These calculated values have been blurred a little, so none is exact.

For reference, the approximate r2SCAN+rVV10 with HSE06 band edges conduction offset (film less substrate) for I4/mcm BaTe2(112) on R-3m B(11-20) is -1.8 eV.
What does approximate r2SCAN+rVV10 with HSE06 band edges give for the conduction offset (film less substrate) of P63mc GaN(0001)A on P63/mmc BN(0001)? -3.88 eV.
Method: approximate r2SCAN+rVV10 with HSE06 band edges; property: conduction offset (film less substrate); structure: P63/m Si3N4(10-10) on I-42d CuInS2(110); value: 3.49 eV.
According to approximate r2SCAN+rVV10 with HSE06 band edges, the conduction offset (film less substrate) for Cmcm YBO3(100) on Pm-3m Sr3BiN(110) equals about 2.6 eV.
As for P42/nmc ZrO2(100) on Pna21 MgGeN2(010), the conduction offset (film less substrate) with approximate r2SCAN+rVV10 with HSE06 band edges comes out at -0.05 eV.
Result for I4/mmm Sm2O2Te(103) on R-3m Bi2Te3(0001) (remark: 4f levels left out), approximate r2SCAN+rVV10 with HSE06 band edges level, conduction offset (film less substrate): 2.7 eV.
The value we adopt for the approximate r2SCAN+rVV10 with HSE06 band edges conduction offset (film less substrate) of Pmc21 ScAlN2(110) [wurtzite (10-10)] on Pm-3m PbTiO3(110) is about 1.89 eV.
The entry for Pbam PbZrO3(001) on P4/nmm BaHfN2(001) records the approximate r2SCAN+rVV10 with HSE06 band edges conduction offset (film less substrate) as about 0.20 eV.
With the approximate r2SCAN+rVV10 with HSE06 band edges functional, the conduction offset (film less substrate) for Fm-3m GeTe(110) on I-42d CuAlS2(110) works out to -1.70 eV.
